Estimates from a network trained on simulations

CaY2Te4 (Fd-3m) by ML-r²SCAN+rVV10 -> isotopically pure average lattice thermal conductivity at 300 K (r2SCAN, BTE) 2.10 W m⁻¹ K⁻¹
amorphous Si55H26C19 (ρ = 2.045 g/cm³) by ML-r²SCAN+rVV10 (remark: a learned potential made the glass) -> E_form 0.18 eV/atom